Within ML-HSE06 on a learned potential's paths, V_I migration in Eu4OI6 [P63mc, no. 186] (ion charge: -1, path: the easiest) is found to have a migration barrier of 0.5 eV.

Within ML-HSE06 on a learned potential's paths, V_Zn migration in Sr2ZnO3 [Imm2, no. 44] (ion charge: 2, path: the easiest) is found to have a migration barrier of 1.9 eV.

Within ML-HSE06 on a learned potential's paths, Ag diffusing interstitially in AgGdO2 [R-3m, no. 166] (ion charge: 1, path: the easiest) is found to have a migration barrier of 0.2 eV.

Be migration by the vacancy mechanism in CdBeSe2 [P-4m2] (charge: 2, path: the easiest) was studied in ML-HSE06 on a learned potential's paths, where its migration barrier equals 1.4 eV.

Within ML-r²SCAN on a learned potential's paths, V_O migration in lead hafnate (PbHfO3) [P4mm, no. 99] (ion charge: -2, path: the easiest) is found to have a migration barrier of 0.6 eV.

V_Cd migration in CdAl2Te4 [I-4, no. 82] (ion charge: 2, path: the easiest) was studied in ML-HSE06 on a learned potential's paths, where its migration barrier equals 1.0 eV.

Within ML-r²SCAN on a learned potential's paths, V_Ca migration in Ca2Ir3Al9 [C2/c, no. 15] (path: the easiest) is found to have a migration barrier of 1.7 eV.

Within ML-r²SCAN on a learned potential's paths, V_Sr migration in SrMg2Rh [Cmcm, no. 63] (path: the easiest) is found to have a migration barrier of 0.7 eV.

Within ML-r²SCAN on a learned potential's paths, V_N migration in InAl3N4 [Cm, no. 8] (ion charge: -3, path: the easiest) is found to have a migration barrier of 2.3 eV.

Within ML-r²SCAN on a learned potential's paths, Ga diffusing interstitially in Y3ScGa4 [P4/mmm, no. 123] (path: the easiest) is found to have a migration barrier of 0.5 eV.

V_Nb migration in Nb3S2 [I4/mmm, no. 139] (path: the easiest) was studied in ML-r²SCAN on a learned potential's paths, where its migration barrier equals 1.8 eV.

V_Se migration in niobium diselenide (NbSe2) [R3m, no. 160] (path: the easiest) was studied in ML-r²SCAN+rVV10 on a learned potential's paths, where its migration barrier equals 1.2 eV.

Within ML-r²SCAN on a learned potential's paths, V_Se migration in SnGe4Se5 [C2/m, no. 12] (path: the easiest) is found to have a migration barrier of 1.0 eV.

La migration by the vacancy mechanism in BaLaPdAu [Pmmn] (path: the easiest) was studied in ML-r²SCAN+rVV10 on a learned potential's paths, where its migration barrier equals 1.1 eV.

Ca migration by the interstitial mechanism in Ca2Ni7InP3 [I-4m2] (path: the easiest) was studied in ML-r²SCAN on a learned potential's paths, where its migration barrier equals 0.6 eV.

Mg diffusing interstitially in Mg2SeS [Pmma, no. 51] (ion charge: 1, path: the easiest) was studied in ML-r²SCAN+rVV10 on a learned potential's paths, where its migration barrier equals 0.6 eV.

Within ML-HSE06 on a learned potential's paths, V_Ag migration in Sr2Ag2OTeF2 [P4mm, no. 99] (ion charge: 1, path: the easiest) is found to have a migration barrier of 0.0 eV.

V_Ca migration in CaHgSI [Pmma, no. 51] (ion charge: 1, path: the easiest) was studied in ML-r²SCAN+rVV10 on a learned potential's paths, where its migration barrier equals 1.0 eV.

Al migration by the vacancy mechanism in ZnAlPSe [Pca21] (charge: 3, path: the easiest) was studied in ML-HSE06 on a learned potential's paths, where its migration barrier equals 1.6 eV.

V_Mg migration in MgCdS2 [R3m, no. 160] (ion charge: 2, path: the easiest) was studied in ML-HSE06 on a learned potential's paths, where its migration barrier equals 1.0 eV.

Within ML-HSE06 on a learned potential's paths, F migration by the interstitial mechanism in PdF2 [P42/mnm] (charge: -1, path: the easiest) is found to have a migration barrier of 0.3 eV.

Within ML-r²SCAN on a learned potential's paths, O migration by the vacancy mechanism in Ba2Ag8Pd4O17 [Fd-3m] (path: the easiest) is found to have a migration barrier of 1.1 eV.

Within ML-HSE06 on a learned potential's paths, V_P migration in SrCa2HfP2Se2 [Cmmm, no. 65] (ion charge: 1, path: the easiest) is found to have a migration barrier of 1.7 eV.

Within ML-r²SCAN on a learned potential's paths, V_O migration in lanthanum oxide (La2O3) [P21/c, no. 14] (ion charge: -2, path: the easiest) is found to have a migration barrier of 0.5 eV.